Estimated by a model fitted to DFT

With ML-predicted HSE06, we obtain for interstitial Li next to interstitial N in 3C-SiC a binding energy of the complex formed via Li_i(+1) + N_i(-1) → Li_i–N_i(0) of 1.63 eV.